Estimates, from a fitted model

For each compound: ML-estimated enthalpy of formation [eV per atom]; ML-estimated isotropic shear modulus [GPa]; ML-estimated bulk modulus K [GPa]; ML-estimated Debye temperature [K]; ML-estimated linear thermal expansion coefficient [10⁻⁶/K]
SrTb2 (space group P63/mmc), 0.00 13.7 25 151 16.0
Al$_2$CdH$_8$, 0.04 9.5 13 312 19.1
KTcS$_4$, -0.72 8.7 17 194 29.7
thallium tribromide, -0.58 5.7 13 104 34.5
Si5Rh, -0.25 74 140 518 9.1
Ti$_5$Cd$_3$, -0.08 41.8 100 308 13.1
Cs6Y4S9 (space group P-1), -2.01 17.6 33 216 18.5
hexagonal NaIn$_2$ (space group P6/mmm), -0.18 12.8 32 185 28.9
Ba$_2$NiRu$_2$Au$_2$F$_{20}$, -2.28 13.5 27 201 20.5
Li$_2$SeO$_3$, -1.77 24.8 40 389 27.4
Mn$_{1.5}$Co$_{1.5}$N$_{1.95}$, -0.26 81 170 470 12.9
Ba$_{0.4}$Ca$_{0.6}$Bi, -0.97 18.4 33 156 18.6
NI$_3$, 0.35 5.3 8 102 40.2
TiPd$_2$, -0.58 54 170 298 12.5
cubic Ca$_{0.77}$Fe$_{0.23}$O (space group Fm$\bar{3}$m), -2.86 67 120 540 12.3
Sc2Pb2O7, -2.28 79 180 426 9.5
FeN$_3$, 0.48 41.8 65 447 16.1
CsNb2, 0.30 13.1 36 142 17.5
Na$_2$SiCO$_5$, -2.35 27.2 49 476 19.3
Ir$_{0.91}$Se$_{0.6}$Te$_{1.4}$, -0.33 44.5 100 223 10.0
CaRe$_3$I$_2$Cl$_{12}$, -0.99 7.0 14 137 23.3
Zr$_3$Si, -0.63 63 110 312 8.4
Cu1.71Ag0.09Se (space group Fm-3m), -0.18 18.2 79 205 16.0
SmO$_2$, -3.27 67 170 418 11.2